Task: estimate the ML-r²SCAN result for a (100)-oriented surface of Mg<sub>2</sub>B<sub>2</sub>O<sub>5</sub> (space group P2<sub>1</sub>/c).
Answer: surface energy σ 0.76 J m⁻²

Task: estimate the ML-r²SCAN result for a (101)-oriented surface of YbRh<sub>2</sub>Ge<sub>2</sub> (space group I4/mmm).
Answer: surface energy σ 1.59 J m⁻²

Q: What does ML-r²SCAN give for a (221)-oriented surface of BaBi<sub>2</sub>Nb<sub>2</sub>O<sub>9</sub> (space group Cmc2<sub>1</sub>)?
A: The surface energy σ is 0.86 J m⁻².

Q: What does ML-r²SCAN give for a (20-21)-oriented surface of HgF<sub>2</sub> (space group P6<sub>3</sub>mc)?
A: The surface energy σ is 0.37 J m⁻².